| formula | functional | remark | ΔVt [V] |
|---|---|---|---|
| amorphous SiO₂/HfO₂ interface modified by an oxide layer of 75 at.% Ce and 25 at.% Ac on a cation basis | ML-r2SCAN meta-GGA | a learned potential made the glass; this method failed a lab check; the HfO2 is largely crystalline | -0.51 |